# Predictions of a model fitted to DFT for possibly hypothetical materials (not calculations)

ML-DFT (r2SCAN) predicts that La2Ag3Zn [Pmm2] has a product of resistivity and electron mean free path along the most favourable axis of 13.3 ×10⁻¹⁶ Ω m².